Machine-learning estimates for possibly hypothetical materials (not simulated directly):

compound	space group	theory	remark	result
CaY2Pt2	No. 127	ML-r2SCAN meta-GGA	probably metallic, and in good metals electrons carry most of the heat	minimum lattice thermal conductivity κ_min 0.433 W m-1 K-1
Fe2Os2NiIrCu2	No. 115	ML-r2SCAN meta-GGA	-	cohesive energy of the solid 5.51 eV atom⁻¹
Rb2MgSiTe2Se2	No. 1	ML-r2SCAN+rVV10	-	cohesive energy of the solid 3.34 eV atom⁻¹
LaEr2InPt4	No. 194	ML-r2SCAN meta-GGA	-	product of resistivity and electron mean free path along the least favourable axis 21.7 ×10⁻¹⁶ Ω m²